Rough figures, taken from calculations and perturbed at random

Calculations on Cl on C's site next to Si on C's site in 4H-SiC with approximate HSE06 yield a transition level above valence band (0/-1) of 2.53 eV.
Calculations on a complex of F on the O site and La at a Hf site in monoclinic HfO2 with approximate HSE06 (remark: the host may rearrange around F_O–La_Hf(+2); the host may rearrange around La_Hf(+1)) yield a stabilization energy of the pair in F_O(+1) + La_Hf(+1) → F_O–La_Hf(+2) of -0.23 eV.
With approximate HSE06, we obtain for the first-neighbour pair formed by the F-on-N substitution and a single C atom replacing N in wurtzite GaN [P63mc] (remark: the host may rearrange around C_N(+3)) a binding energy with the Fermi level at the valence band's top of 0.2 eV.
With approximate HSE06, we obtain for a complex of a single Ge atom replacing Al and C occupying one O site at nearest-neighbour separation in α-Al2O3 (remark: C_O–Ge_Al(-3) has rearranged away from the named sites) a transition level above valence band (-1/-3) of 6.65 eV.
Calculations on an O atom occupying a F site in CaF2 [Fm-3m] with approximate HSE06 (remark: the host may rearrange around O_F(+2); the host may rearrange around O_F(+1)) yield a +2/+1 thermodynamic level (from VBM) of 1.01 eV.
With approximate HSE06, we obtain for a complex of an Au_Si substitution and a Bi atom occupying a Si site in diamond cubic Si [Fd-3m] a ε(+1/0) referenced to the valence band edge of 0.67 eV.
Calculations on an interstitial H atom and Ti at a site normally held by Si side by side in β-Si3N4 with approximate HSE06 (remark: some electrons of Ti_Si–H_i(-3) may be the host's own) yield a binding energy (attraction positive) for Ti_Si(-2) + H_i(-1) → Ti_Si–H_i(-3) of -0.81 eV.
Calculations on the nearest-neighbour pair of one Na atom in an interstitial position and C substituting for O in α-quartz SiO2 with approximate HSE06 yield a pair binding energy at total charge -1 of 3.12 eV.
Calculations on Mg on Hf's site next to Sc on Hf's site in HfZrO4 [Pc] (an ordered alloy) with approximate HSE06 (remark: the host may rearrange around Mg_Hf–Sc_Hf(+2); the host may rearrange around Mg_Hf–Sc_Hf(+1)) yield a position of the +2/+1 level above the VBM of 1.15 eV.
Calculations on Sb_int [+5] in La2O3 [P-3m1] (hexagonal) with approximate r2SCAN yield a long-range migration barrier (within the (0 0 1) plane) of 2.15 eV.
With approximate HSE06, we obtain for Hf on Zr's site next to Hf on Zr's site in monoclinic ZrO2 a binding energy of the neutral pair of 0.1 eV.
Calculations on a nearest-neighbor pair of an extra, interstitial N atom and Ge replacing an Al atom in wurtzite AlN [P63mc] with approximate HSE06 yield a pair binding energy at total charge +2 of -0.59 eV.
With approximate HSE06, we obtain for N at a site normally held by O immediately neighbouring one N atom in place of a host O atom in rhombohedral LaAlO3 (remark: the host may rearrange around N_O(+2)) an energy released by the reaction N_O(+2) + N_O(+2) → N_O–N_O(+4) of 3.63 eV.
With approximate HSE06, we obtain for the C_O-Ti_Ga complex in β-Ga2O3 a binding energy (positive if they attract) (C_O(0) + Ti_Ga(+1) → C_O–Ti_Ga(+1)) of -0.05 eV.
With approximate HSE06, we obtain for the first-neighbour pair formed by interstitial H and a single N atom replacing O in alpha-quartz GeO2 [P3121] a binding energy (attraction positive) for N_O(0) + H_i(+1) → N_O–H_i(+1) of 0.42 eV.
With approximate HSE06, we obtain for Al at a site normally held by Y immediately neighbouring an empty O lattice site in cubic Y2O3 [Ia-3] a ε(-1/-2) referenced to the valence band edge of 5.46 eV.